Properties predicted by machine learning for real and hypothetical materials (not first-principles results)

Calculations on NaScPo<sub>2</sub> [No. 4] with ML-hybrid DFT (HSE06) yield a predicted least direct gap of 1.42 eV.
With ML-DFT (r2SCAN), we obtain for Mg<sub>2</sub>Ge<sub>3</sub>O<sub>8</sub> [No. 186] a predicted least direct gap of 3.79 eV.